Rough figures, taken from calculations and perturbed at random

formula & space group & case & functional & remark & result \\
\hline
4H-SiC & - & C in place of one Si atom paired with a vacancy on the Si site & approximate HSE06 & C_Si–v_Si can rearrange into a lower defect; v_Si can rearrange into a lower defect & binding energy (positive if they attract) (C_Si(0) + v_Si(-3) → C_Si–v_Si(-3)) -0.2 eV \\
orthorhombic Si2N2O & - & As atom at an interstitial site with charge -1 & approximate r2SCAN & - & migration barrier (along [0 0 1]) 0.81 eV \\
wurtzite GaN & - & vacant N site beside a Si atom occupying a Ga site & approximate HSE06 & Si_Ga–v_N(+4) may not be converged & transition level below conduction band (+4/+2) 3.36 eV \\
α-Al2O3 & - & C on Al's site next to interstitial O & approximate HSE06 & - & energy gain upon C_Al(-1) + O_i(-2) → C_Al–O_i(-3) 2.51 eV \\
diamond cubic Si & Fd-3m & nearest-neighbor pair of a H_i interstitial and Pd at a Si site & approximate HSE06 & - & location of ε(+1/0) above the valence band edge 0.41 eV \\
C & Fd-3m & complex of substitutional N on the C sublattice and a C vacancy & approximate HSE06 & - & -1/-2 ionization level above the VBM 4.92 eV \\
α-quartz SiO2 & - & first-neighbour pair formed by an interstitial Cu atom and one Ga atom in place of a host Si atom & approximate HSE06 & - & location of ε(+1/0) above the valence band edge 2.52 eV \\
monoclinic ZrO2 & - & Si replacing a Zr atom next to an O interstitial & approximate HSE06 & the host may rearrange around Si_Zr–O_i(+2) & +2/+1 charge-state transition energy above the VBM 1.27 eV \\
monoclinic HfO2 & - & substitutional Sn on the Hf site and one Mg atom in place of a host Hf atom on neighbouring sites & approximate HSE06 & - & charge-conserving binding energy for Mg_Hf(-2) + Sn_Hf(0) → Mg_Hf–Sn_Hf(-2) -0.32 eV \\
GeO2 & P42/mnm & interstitial Co in the +2 charge state, rutile, unpaired electrons: 1 & approximate r2SCAN & By the program's test, r2SCAN's top is a crossing of two electronic states, and not a smooth saddle; If the spin changes on the way, to 3 unpaired electrons, the barrier in r2SCAN could be as low as 0.66 eV; If the spin changes on the way, to 3 unpaired electrons, the barrier in HSE06 could be as low as 0.41 eV & kinetic barrier to long-range diffusion (along [0 0 1]) 1.11 eV \\
β-Ga2O3 & - & complex of the Fe_Ga substitutional defect and the Li_i defect at nearest-neighbour separation & approximate HSE06 & - & binding energy of the neutral pair 1.07 eV \\
fluorite-type NiSi2 & - & Al_Ni with a neighbouring V_Ni & approximate r2SCAN & In r2SCAN the search met a form with two or more host atoms on other elements' sites, 3.2 eV under the path's top & migration enthalpy (in all three dimensions) 3.69 eV \\
TiC & - & mobile interstitial F, rock-salt & approximate r2SCAN & - & hopping barrier for long-range diffusion (in all three dimensions) 4.45 eV \\
InGaZnO4 & P2/m & Sn_Ga substitution next to substitutional Sn on the Ga sublattice, an ordered alloy & approximate HSE06 & - & pair binding energy for a Fermi level at the conduction band's bottom -0.46 eV \\
hexagonal BN & - & Mg-on-B substitution and Mg substituting for B on neighbouring sites & approximate HSE06 & Mg_B–Mg_B(+2) can rearrange into a lower defect; the host may rearrange around Mg_B–Mg_B(+2); the host may rearrange around Mg_B–Mg_B(+1); Mg_B–Mg_B can rearrange into a lower defect & E(+2/+1) − E_VBM 0.1 eV \\
hafnon (HfSiO4) & - & substitutional Y on the Hf sublattice beside B at a Si site & approximate HSE06 & - & location of ε(-1/-2) above the valence band edge 1.14 eV \\